Approximate values from a learned model:

orthorhombic platinum dioxide (PtO₂) [Pnnm], Dy at the Pt position; ML-r²SCAN with HSE06 band edges (remark: further charges may be stable; 4f levels left out); trap level Et − Ev (0/-1): 0.09 eV
monoclinic Tl₃Bi₂CrS₆ [C2/m], S monovacancy; ML-HSE (remark: further charges may be stable); trap level Et − Ev (0/-1): 0.96 eV
NaCa2Ge3O8(OH) [P-1], N on O's site; ML-DD-RSH-CAM (remark: further charges may be stable); trap level Et − Ev (0/-1): 4.47 eV
triclinic InHf₃N₅ [P1̄], N monovacancy; ML-r²SCAN with HSE06 band edges (remark: further charges may be stable); trap level Et − Ev (0/-1): 2.34 eV
monoclinic RbHf₃O₄N₃ [C2/m], N monovacancy; ML-HSE (remark: further charges may be stable); trap level Et − Ev (0/-1): 2.73 eV
tetragonal AgGa₃As₂Se₂ [P4̄m2], C at the As position; ML-DD-RSH-CAM (remark: further charges may be stable); trap level Et − Ev (0/-1): 0.04 eV
triclinic Sr₆Mg₆Cd₄Se₃S₅O₈ [P1̄], S monovacancy; ML-r²SCAN with HSE06 band edges (remark: further charges may be stable); trap level Et − Ev (0/-1): 3.14 eV
trigonal Ag₂ScLuO₄ [P3̄m1], Ag monovacancy; ML-r²SCAN with HSE06 band edges (remark: further charges may be stable); trap level Et − Ev (0/-1): 0.28 eV
orthorhombic Mg₂SnGeN₄ [Pmn2₁], C at the N position; ML-HSE (remark: further charges may be stable); trap level Et − Ev (0/-1): 1.85 eV
monoclinic LiCuGaAlS₄ [C2/m], S monovacancy; ML-r²SCAN with HSE06 band edges (remark: further charges may be stable); trap level Et − Ev (0/-1): 2.17 eV
MgCdTe2 [Pmc21], Li on Mg's site; ML-r²SCAN+rVV10 with HSE06 band edges (remark: further charges may be stable); trap level Et − Ev (0/-1): 0.28 eV
BN [P63/mmc], S on N's site; ML-PBE0 (remark: further charges may be stable); trap level Et − Ev (0/-1): 5.08 eV